{"formula": "film of Mo(110) on ScTaO₄(110), coincidence cell 3", "xc": "ML-r2SCAN+rVV10", "remark": "this method failed a lab check", "work of separation per unit area [J/m^2]": 1.6}
{"formula": "Fm-3m LaH2(111) on R-3m Sr3P2O8(0001)", "xc": "ML-r2SCAN+rVV10", "remark": "this method failed a lab check", "work of separation per unit area [J/m^2]": 0.5}
{"formula": "P63mc InN(0001)A on Pca21 ZrO2(100)", "xc": "ML-r2SCAN+rVV10", "remark": "this method failed a lab check", "work of separation per unit area [J/m^2]": 1.9}
{"formula": "film of RuSi(100) on LaSeF(101̄4), coincidence cell 2", "xc": "ML-r2SCAN+rVV10", "remark": "this method failed a lab check", "work of separation per unit area [J/m^2]": 1.4}
{"formula": "film of Co₂Si(100) on Te₂SO₇(010)", "xc": "ML-r2SCAN+rVV10", "remark": "this method failed a lab check", "work of separation per unit area [J/m^2]": 0.8}
{"formula": "film of InN(112̄0) on HfSe₂(0001)", "xc": "ML-r2SCAN+rVV10", "remark": "this method failed a lab check", "work of separation per unit area [J/m^2]": 0.4}
{"formula": "film of Bi₂O₂Se(101) on AlSb(100)", "xc": "ML-r2SCAN+rVV10", "remark": "this method failed a lab check", "work of separation per unit area [J/m^2]": 1.2}
{"formula": "film of RuAl(110) on K₂Se(111)", "xc": "ML-r2SCAN+rVV10", "remark": "this method failed a lab check", "work of separation per unit area [J/m^2]": 0.6}
{"formula": "film of Ba₃SnO(100) on TiC(100)", "xc": "ML-r2SCAN+rVV10", "remark": "this method failed a lab check", "work of separation per unit area [J/m^2]": 1.4}
{"formula": "film of tetragonal ZrO₂(100) on Te(101̄0)", "xc": "ML-r2SCAN+rVV10", "remark": "this method failed a lab check", "work of separation per unit area [J/m^2]": 0.5}
{"formula": "Fm-3m ZrC(100) on I4/mcm KN3(112)", "xc": "ML-r2SCAN+rVV10", "remark": "this method failed a lab check", "work of separation per unit area [J/m^2]": 0.5}
{"formula": "film of Sr(101̄0) on SrCN₂(011̄2), coincidence cell 2", "xc": "ML-r2SCAN+rVV10", "remark": "this method failed a lab check", "work of separation per unit area [J/m^2]": 0.5}
{"formula": "film of In(001) on NaYS₂(0001)", "xc": "ML-r2SCAN+rVV10", "remark": "this method failed a lab check", "work of separation per unit area [J/m^2]": 0.4}
{"formula": "film of Na(110) on AgGaS₂(101)", "xc": "ML-r2SCAN+rVV10", "remark": "this method failed a lab check", "work of separation per unit area [J/m^2]": 1.1}
{"formula": "Fddd TiGe2(010) on P-3m1 AgScSe2(0001)", "xc": "ML-r2SCAN+rVV10", "remark": "this method failed a lab check", "work of separation per unit area [J/m^2]": 1.0}
{"formula": "film of PdS₂(001) on orthorhombic CsPbBr₃(010), coincidence cell 2", "xc": "ML-r2SCAN+rVV10", "remark": "this method failed a lab check", "work of separation per unit area [J/m^2]": 0.3}
{"formula": "film of TiN(100) on NdRhO₃(100)", "xc": "ML-r2SCAN+rVV10", "remark": "this method failed a lab check", "work of separation per unit area [J/m^2]": 2.6}
{"formula": "P63/mmc NbSe2(0001) on Fm-3m Cu(100)", "xc": "ML-r2SCAN+rVV10", "remark": "this method failed a lab check", "work of separation per unit area [J/m^2]": 1.6}
{"formula": "film of CdTe(110) on BaMg₂P₂(0001)", "xc": "ML-r2SCAN+rVV10", "remark": "this method failed a lab check", "work of separation per unit area [J/m^2]": 0.5}
{"formula": "film of Rh(111) on Sr₃SiO(010)", "xc": "ML-r2SCAN+rVV10", "remark": "this method failed a lab check", "work of separation per unit area [J/m^2]": 2.0}
{"formula": "film of Ti₉Se₂(010) on MgTe₂O₅(001)", "xc": "ML-r2SCAN+rVV10", "remark": "this method failed a lab check", "work of separation per unit area [J/m^2]": 3.0}
{"formula": "film of Y₃TaO₇(100) on CuBS₂(101)", "xc": "ML-r2SCAN+rVV10", "remark": "this method failed a lab check", "work of separation per unit area [J/m^2]": 1.2}
{"formula": "film of CsICl₂(011̄2) on AgScO₂(0001)", "xc": "ML-r2SCAN+rVV10", "remark": "this method failed a lab check", "work of separation per unit area [J/m^2]": 0.9}
{"formula": "film of FeBO₃(101̄1) on Cu₂O(110)", "xc": "ML-r2SCAN+rVV10", "remark": "this method failed a lab check", "work of separation per unit area [J/m^2]": 1.0}
{"formula": "film of BaCu₂S₂(101) on Cu(111), coincidence cell 2", "xc": "ML-r2SCAN+rVV10", "remark": "this method failed a lab check", "work of separation per unit area [J/m^2]": 1.7}
{"formula": "Cmc21 BaZnF4(010) on Fd-3m Si(110)", "xc": "ML-r2SCAN+rVV10", "remark": "this method failed a lab check", "work of separation per unit area [J/m^2]": 0.7}
{"formula": "P-6m2 MoC(11-20) on P63/mmc Ru(0001)", "xc": "ML-r2SCAN+rVV10", "remark": "this method failed a lab check", "work of separation per unit area [J/m^2]": 5.1}
{"formula": "film of CuCl(100) on BeSe(100)", "xc": "ML-r2SCAN+rVV10", "remark": "this method failed a lab check", "work of separation per unit area [J/m^2]": 1.3}
{"formula": "film of AlP(110) on WSe₂(0001), coincidence cell 2", "xc": "ML-r2SCAN+rVV10", "remark": "this method failed a lab check", "work of separation per unit area [J/m^2]": 0.3}
{"formula": "film of Pr(0001) on BeTe(111)B, coincidence cell 2", "xc": "ML-r2SCAN+rVV10", "remark": "this method failed a lab check", "work of separation per unit area [J/m^2]": 2.0}
{"formula": "film of Fe₃O₄(100) on cubic SrZrO₃(100), coincidence cell 3", "xc": "ML-r2SCAN+rVV10", "remark": "this method failed a lab check", "work of separation per unit area [J/m^2]": 2.1}
{"formula": "film of PdHg(110) on Si(110), coincidence cell 2", "xc": "ML-r2SCAN+rVV10", "remark": "this method failed a lab check", "work of separation per unit area [J/m^2]": 2.3}